Machine-learned estimates follow: all values approximate what the named method would give, and none is a calculation or measurement. Some random noise has been added.

Surrogate hybrid DFT (HSE06) association energy (positive = bound) for neutral defects for manganese in an interstitial position complexed with molybdenum in an interstitial position ($\mathrm{Mn_{i}}$–$\mathrm{Mo_{i}}$) in m-HfO$_2$: about 0.91 eV.
For the complex binding energy for neutral pair from neutral constituents (positive if bound) of the Ga_{Si}-Br_{Si} associate in Si (silicon), surrogate hybrid DFT (HSE06) yields about 2.13 eV.
Surrogate hybrid DFT (HSE06) | sulfur replacing phosphorus complexed with a chromium interstitial in zinc blende GaP | complex binding energy (neutral defects, positive means attraction) | 0.2 eV
Density functional theory with surrogate DFT (r2SCAN) puts the segregation energy per atom (most stable interface position minus a position inside the semiconductor) for a single carbon interstitial at the interface that Ge(111) forms with Lu3Si5 (AlB2 type with ordered vacancies) (remark: an idealized interface) at -2.7 eV.
If you need the binding energy of the added interstitial for Si containing an extra carbon atom between lattice sites attached to the dopant-decorated vacancy S3V (remark: all defects neutral), surrogate hybrid DFT (HSE06) gives 1.50 eV.
Going by surrogate hybrid DFT (HSE06), the Eb (isolated defects minus complex) for neutral defects for As on O's site next to Li on Hf's site in HfO2 (Pca21) should be 5.38 eV.
We consider an overlayer of Cr(110) on β-silicon nitride-type Si3N4(10-10) with boron at 5.4 atoms per nm² at the buried interface (remark: this method failed its lab check), for which the surrogate r2SCAN+rVV10 relaxed interfacial work of separation is 2.66 J/m2.
The best-site segregation energy obtained with surrogate DFT (r2SCAN) for interstitial cobalt placed at the Pd3Pb-on-SiGe(001) interface (remark: an idealized interface) is -2.08 eV.
With the surrogate hybrid DFT (HSE06) functional, the neutral binding energy (referenced to the two isolated neutral defects, positive if pairing is favoured) for the P_Se substitutional defect and a vacant Se site on neighbouring sites in monolayer MoSe2 works out to 1.58 eV.
The binding energy (positive if they attract) (between neutral defects) for the silver–germanium complex (Ag_C–Ge_C) in diamond (C), according to surrogate hybrid DFT (HSE06), is about -1.2 eV.
System: an extra oxygen atom between lattice sites placed at the SrSi-on-Ge(001) interface (remark: an idealized interface); functional: surrogate DFT (r2SCAN); segregation energy (final minus initial energy as the dopant leaves the semiconductor interior for the best interface site): -2.9 eV.
For niobium at an interstitial site at the interface that Si(111) forms with ZrGe (remark: an idealized interface), the best-site segregation energy expected from surrogate DFT (r2SCAN) is about -1.4 eV.
With the surrogate DFT (r2SCAN) functional, the segregation energy (dopant energy at the best interface site minus that inside the semiconductor) for an extra molybdenum atom between lattice sites at the boundary between SiGe(110) and a film of Cu (remark: an idealized interface) works out to -1.36 eV.
